Machine-learning estimates, not calculations

compound, symmetry, case, theory, remark, result
theta-alumina, C2/m, Cl-on-O substitution next to a Hf-on-Al substitution, ML-HSE06, -, binding energy for neutral defects (> 0 is attractive) 1.96 eV
InGaZnO4, P2/m, "N on O's site next to Zr on In's site, an ordered alloy", estimated HSE06, -, binding energy for (N_O–Zr_In)⁰ formed from N_O⁻ + Zr_In⁺ (> 0 is attractive) 0.53 eV
antiferrodistortive strontium titanate, -, C-on-Sr substitution next to a Ga-on-Sr substitution, estimated HSE06, -, binding energy for (C_Sr–Ga_Sr)⁴⁺ formed from C_Sr³⁺ + Ga_Sr⁺ (> 0 is attractive) 0.4 eV
h-boron nitride, -, Li interstitial next to a vanadium interstitial, ML-predicted HSE06, shallow levels aren't counted, transition level ε(+/2+) measured from the VBM 2.5 eV
AlN, P63mc, "Ta migration by the interstitial mechanism, wurtzite, charge 0", ML-HSE06, -, migration barrier 1.67 eV
beta-Ga2O3, C2/m, F on O's site next to interstitial Li, ML-HSE06, -, binding energy for neutral defects (> 0 is attractive) -0.39 eV
ordered Hf₀.₅Zr₀.₅O₂, Pc, "Sc-on-Zr substitution next to a native O interstitial, ordered alloy", ML-estimated HSE06, -, binding energy for neutral defects (> 0 is attractive) 0.64 eV
Ge (germanium), -, substitutional S next to a N interstitial, estimated HSE06, -, binding energy for neutral defects (> 0 is attractive) 1.42 eV
ZrO2, P42/nmc, "W migration by the interstitial mechanism, tetragonal, charge +2", ML-r2SCAN, -, migration barrier 2.03 eV
monoclinic hafnium oxide, P2₁/c, C-on-Hf substitution next to a Li interstitial, ML-HSE06, shallow levels aren't counted, transition level ε(3−/−) measured from the VBM 4.59 eV
MgO (magnesium oxide), -, Cu-on-Mg substitution next to a Fe-on-Mg substitution, ML-estimated HSE06, -, binding energy for (Cu_Mg–Fe_Mg)⁺ formed from Cu_Mg⁰ + Fe_Mg⁺ (> 0 is attractive) 0.28 eV
LiTaO₃ (lithium tantalate), R3c, "interstitial vanadium diffusion, rhombohedral, charge state +1", ML-estimated HSE06, -, migration barrier 1.79 eV